Rough figures, taken from calculations and perturbed at random

zinc-blende InP (F-43m), N on P's site next to interstitial H; approximate HSE (remark: at or just beyond a band edge in HSE06); (0/-1) level relative to the valence band maximum: 1.45 eV
monoclinic HfO₂ (P2₁/c, no. 14), Mg substitutional on Hf adjacent to a Li interstitial; approximate HSE (remark: at or just beyond a band edge in HSE06); (-1/-2) level relative to the valence band maximum: 5.98 eV